Calculated results with some random noise added

We ran approximate HSE06 on Fe in place of one Ga atom next to an extra, interstitial Ga atom in wurtzite GaN (space group P63mc) (remark: Fe_Ga–Ga_i(+3) has rearranged away from the named sites; Fe_Ga–Ga_i(+2) has rearranged away from the named sites) and found that its location of ε(+3/+2) above the valence band edge is 0.65 eV.